| Formula | Symmetry | Case | Theory | Migration barrier E_m [eV] |
|---|---|---|---|---|
| Hg | Fm-3m | Hg migration by the interstitial mechanism, path: the easiest | ML-r²SCAN+rVV10 on a learned potential's paths | 0.0 |
| LiTlSiF6 | P312, #149 | lithium vacancy migration, ion charge: 2, path: the easiest | ML-HSE06 on a learned potential's paths | 0.6 |
| Sc15Ge7SbTe21Se10 | P3m1 | Se migration by the vacancy mechanism, charge: -2, path: the easiest | ML-HSE06 on a learned potential's paths | 2.1 |
| La2NbO5 | Cmcm | O migration by the vacancy mechanism, path: the easiest | ML-r²SCAN on a learned potential's paths | 0.8 |